- SrCa$_{3}$Sn$_{2}$ (Pmc2$_{1}$), Sb incorporated on the Sn sublattice: ML-DFT-HSE06 (remark: further charges may be stable) (+/0) thermodynamic transition level above the valence band edge 0.56 eV
- Rb$_{4}$Hf$_{5}$O$_{12}$ (P$\bar{3}$), O interstitial: ML-r2SCAN with HSE06 band edges (remark: further charges may be stable) (+/0) thermodynamic transition level above the valence band edge 0.79 eV
- Li$_{2}$W$_{2}$O$_{7}$ (P$\bar{1}$), F incorporated on the O sublattice: ML-r2SCAN with HSE06 band edges (remark: further charges may be stable) (+/0) thermodynamic transition level above the valence band edge 3.71 eV
- C10H10BiN11 (Cmc21), N on C's site: ML-DFT-HSE06 (remark: further charges may be stable) (+/0) thermodynamic transition level above the valence band edge 1.07 eV
- AgAuIn2S4 (I-4), interstitial Au: ML-DFT-HSE06 (remark: further charges may be stable) (+/0) thermodynamic transition level above the valence band edge 0.92 eV
- Zn$_{2}$TeSe (I$\bar{4}$2d), B incorporated on the Zn sublattice: ML-r2SCAN+rVV10 with HSE06 band edges (remark: further charges may be stable) (+/0) thermodynamic transition level above the valence band edge 1.75 eV
- RbNa2BO3 (Pmmn), O vacancy: ML-r2SCAN with HSE06 band edges (remark: further charges may be stable) (+/0) thermodynamic transition level above the valence band edge 2.76 eV
- Ca$_{2}$GeAs$_{2}$ (P2$_{1}$/c), Ho incorporated on the Ca sublattice: ML-DD-RSH-CAM (remark: further charges may be stable; 4f levels left out) (+/0) thermodynamic transition level above the valence band edge 0.93 eV